1. GaCoSr2N (space group P4/mmm), (110) face: ML-r2SCAN WF 2.5 eV
2. CdHfB (space group P1), (2-11) face: ML-vdW-DF3-opt2 WF 4.2 eV
3. Ta4In5SiS12 (space group P4/nmm), (100) surface: ML-r2SCAN WF 4.6 eV
4. Mg3In2Ag4Pd4Au3 (space group Pm), (010) surface: ML-r2SCAN WF 4.4 eV
5. Ag3Ti2Y4N3 (space group R32), (11-23) face: ML-r2SCAN WF 3.2 eV
6. TlAs (space group P63mc), (10-10) face: ML-r2SCAN WF 4.6 eV
7. PdNi (space group P4/nmm), (100) face: ML-r2SCAN WF 4.6 eV
8. PtCuSrAs2 (space group P21/c), (010) face: ML-r2SCAN+rVV10 WF 4.0 eV
9. Rh4Ba3Si13 (space group Pm-3n), (211) face: ML-r2SCAN WF 3.6 eV
10. Tl5Pd3 (space group Cmcm), (111) face: ML-r2SCAN+rVV10 WF 3.9 eV
11. BiU3C (space group Pm-3m), (110) face: ML-r2SCAN WF 3.0 eV
12. Hf3C2 (space group C2/m), (010) face: ML-r2SCAN WF 3.3 eV
13. TiHoSb (space group I4/mmm), (001) face: ML-r2SCAN+rVV10 WF 2.7 eV
14. AcZnN (space group R-3m), (10-11) surface: ML-r2SCAN+rVV10 WF 2.8 eV
15. AlMoRh2 (space group Fm-3m), (211) face: ML-r2SCAN WF 4.4 eV
16. RhIr4Zn3Sc3 (space group P3m1), (11-20) face: ML-r2SCAN WF 4.2 eV
17. Sc3SiN (space group P4/mbm), (001) face: ML-PBEsol WF 2.9 eV
18. Rh2Au (space group Pmmn), (100) face: ML-r2SCAN WF 5.1 eV
19. SnAs2 (space group P-3m1), (01-12) face: ML-r2SCAN+rVV10 WF 4.5 eV
20. Pt4AlGe3 (space group Cm), (010) surface: ML-r2SCAN WF 4.8 eV
21. ScTe2In (space group Fm-3m), (111) face: ML-r2SCAN WF 3.9 eV
22. Be2N (space group P-3m1), (10-12) face: ML-r2SCAN+rVV10 WF 3.2 eV
23. IrVRh4 (space group P4/mmm), (111) surface: ML-r2SCAN WF 4.8 eV
24. VMo3 (space group Pm-3n), (100) face: ML-r2SCAN+rVV10 WF 4.3 eV